crystal; symmetry; theory; ρ(300 K) [micro-ohm cm]
tetragonal YNiC2; P4/nmm; ML-r2SCAN meta-GGA; 43
Sr7Ni7Sn15Hg7; Cm; ML-r2SCAN meta-GGA; 53
MgNb8PbC6; C2/m; ML-r2SCAN meta-GGA; 56
monoclinic Zr6CN5; C2/m; ML-r2SCAN meta-GGA; 17
Ti4Mo5; C2/m; ML-r2SCAN meta-GGA; 43
orthorhombic Hf2ZnAl; Amm2; ML-PBEsol with spin–orbit coupling; 38
monoclinic Ba8PtAu2; C2/m; ML-r2SCAN meta-GGA; 87
orthorhombic Sc14MgZr; Amm2; ML-r2SCAN meta-GGA; 144
Sc3In; Pm-3m; ML-DFT (PBEsol); 42
DyUN2; I-4; ML-r2SCAN meta-GGA; 56
monoclinic ZrTiCN; Pm; ML-DFT (PBEsol); 14
cubic BaRh2; Fd-3m; ML-r2SCAN meta-GGA; 92